Approximate values: calculated results with some random noise added.

If approximate HSE06 is used for Al on Zn's site next to a vacancy of In in InGaZnO4 (P2/m, an ordered alloy) (remark: Al_Zn–v_In can rearrange into a lower defect), the resulting binding energy (positive if they attract) (Fermi level at the conduction band's bottom) is about 0.79 eV.
We consider 1L-WTe2/1L-MoxW1−xSe2 (x = 0.75), for which the approximate r²SCAN+rVV10 with HSE06 band edges electron barrier from the lower sheet into the upper is about 0.53 eV.
Here the migration barrier (within the (0 0 1) plane) for vacancy-mediated C diffusion on the O sublattice in rhombohedral LiTaO3 (neutral) (remark: The lowest form's or the saddle's largest moves, in the smaller cell and then in HSE06, add up to over 0.8 Å, so HSE06's value is less sure) is given by approximate HSE06 as about 2.03 eV.
For Ge_i diffusion in bixbyite Sc2O3 (neutral), we find the approximate HSE06 migration barrier (in all three dimensions) to be 1.2 eV.
For a vacancy of Ga next to a vacancy of Sb in zinc-blende GaSb (F-43m) (remark: v_Sb can rearrange into a lower defect), the binding energy (positive if they attract) (between neutral defects) at the approximate HSE06 level of theory is about 2.5 eV.
Here the lowest energy found relative to the nearest pair (charge 0, 3.89 Å apart) for a C-for-Si substitution next to a Ge-for-Si substitution in beta-Si3N4 (P6_3/m, No. 176) is given by approximate r2SCAN as 0.14 eV.
Evaluating the electron barrier from the lower sheet into the upper for 1L-PbO/1L-In2Se3-tet with approximate r²SCAN+rVV10 with HSE06 band edges gives about 2.0 eV.
Approximate HSE06+SOC predicts the electron barrier from the first layer into the second for Zn0.5625Cd0.4375S0.875Te0.125/Hg0.5Zn0.5S0.875Se0.125 on GaAs(001) to be -0.84 eV.
